Estimates, from a fitted model

For each compound: ML-estimated lattice thermal conductivity κ_L [W/mK]; ML-estimated Debye temperature [K]; ML-estimated formation enthalpy [eV/atom]; ML-estimated highest optical mode frequency [cm-1]
KSnTe3 is 0.52 131 -0.55 201
P213 FeGe0.5In0.5 is 2.75 320 -0.06 275
ZnSi2 is 10.4 452 0.00 412
R-3m Sb1.6As0.4S3 is 0.84 216 -0.26 354
HgTe0.59S0.41 is 0.343 140 -0.18 269
Mg2Zn9InGaTe14 is 4.30 209 -0.61 270
Na0.98Li0.02Te2Al is 0.86 178 -0.84 342
Na2Te5Ge2 is 0.472 139 -0.43 262
Fm-3m TiFe0.08Ni1.92Al is 6.1 413 -0.49 329
F-43m Hg0.9Co0.1Te is 0.53 131 -0.17 182
ErMnSb is 3.64 240 -0.71 203
OsPtGa6 is 1.60 284 -0.39 284
LaCd2Sb2 is 1.84 200 -0.60 153
P4/nmm KTeRh is 2.02 182 -0.59 244
Mg3ZnS4 is 11.2 363 -1.55 372
ZnAg2GeTe4 is 0.85 177 -0.21 224